Surrogate-model predictions

We ran ML-estimated r2SCAN+rVV10 on C2/m Pt3Si(11-1) on Fddd Ag2SO4(111) (remark: this method failed a lab check: work of separation) and found that its work of separation is 1.38 J/m².

When Ta3Al2C(100) on top of SrSe(100) is calculated with ML-estimated r2SCAN+rVV10 (remark: this method failed a lab check: work of separation), the work of separation is 1.07 J/m².

We ran ML-estimated r2SCAN+rVV10 on I4/m Hf5Te4(100) on Pm-3n Nb3Pt(110) and found that its work of separation is 2.42 J/m².

When Au(111) on top of Nb3Si(110) is calculated with ML-estimated r2SCAN+rVV10, the work of separation is 3.92 J/m².